Surrogate-model predictions

Au(111) on Zr-ended SrZrO3(101) (orthorhombic perovskite structure) by ML-predicted r2SCAN+rVV10 (remark: this method failed a lab check: a work of adhesion's change between two substrates) -> work of separation W_sep 1 J/m^2
cubic MgAg(111) on a C15 LuIr2(111) substrate by ML-predicted r2SCAN+rVV10 -> work of separation W_sep 2.88 J/m^2
monoclinic Nb2Se(100) on a hexagonal Mg(10-10) substrate by ML-predicted r2SCAN+rVV10 -> work of separation W_sep 1.45 J/m^2
B2 TiRe(100) on a C15 PrMg2(111) substrate by ML-predicted r2SCAN+rVV10 -> work of separation W_sep 3.48 J/m^2
fcc Pd(110) on an orthorhombic BaSiN2(010) substrate by ML-predicted r2SCAN+rVV10 (remark: this method failed a lab check: work of separation) -> work of separation W_sep 1.21 J/m^2
Pm-3m TiIr3(110) on Pnma LaGaO3(001) by ML-predicted r2SCAN+rVV10 (remark: this method failed a lab check: work of separation) -> work of separation W_sep 2.56 J/m^2
cubic ScS(100) on an orthorhombic Sb2Se3(100) substrate by ML-predicted r2SCAN+rVV10 (remark: this method failed a lab check: work of separation) -> work of separation W_sep 0.72 J/m^2
cubic La(100) on a monoclinic NbAs2(20-1) substrate by ML-predicted r2SCAN+rVV10 -> work of separation W_sep 2.93 J/m^2
Tl(0001)/VB(101) stack by ML-predicted r2SCAN+rVV10 (remark: this method has passed no lab check, and failed one on pairs that react) -> work of separation W_sep 1.74 J/m^2
cubic NiMnSb(110) on a rhombohedral CuGaO2(01-12) substrate by ML-predicted r2SCAN+rVV10 (remark: this method failed a lab check: work of separation) -> work of separation W_sep 1.18 J/m^2
anti-ThCr2Si2-type La2BiO2(103) on a cubic La(100) substrate by ML-predicted r2SCAN+rVV10 -> work of separation W_sep 1.58 J/m^2
cubic LuMg(100) on an orthorhombic Cu3Sn(001) substrate by ML-predicted r2SCAN+rVV10 -> work of separation W_sep 2.67 J/m^2
η′-Cu6Sn5(001) on a fcc Pt(110) substrate by ML-predicted r2SCAN+rVV10 -> work of separation W_sep 3.69 J/m^2
rhombohedral LaCuO3(01-12) on a tetragonal Ba2HfS4(001) substrate by ML-predicted r2SCAN+rVV10 (remark: this method failed a lab check: work of separation) -> work of separation W_sep 1.18 J/m^2
Fd-3m HfMo2(110) on Fd-3m LaRu2(100) by ML-predicted r2SCAN+rVV10 -> work of separation W_sep 4.27 J/m^2
cubic Ir(110) on a palmierite-type Sr3V2O8(01-12) substrate by ML-predicted r2SCAN+rVV10 (remark: this method failed a lab check: work of separation) -> work of separation W_sep 1.3 J/m^2